Surrogate-model predictions

W(110) (Im-3m) on a hexagonal Ho(0001) substrate | ML-predicted r2SCAN+rVV10 | work of separation: 3.64 J/m²
hexagonal Ti(0001) on a cubic PtIn2(110) substrate | ML-predicted r2SCAN+rVV10 | work of separation: 3.22 J/m²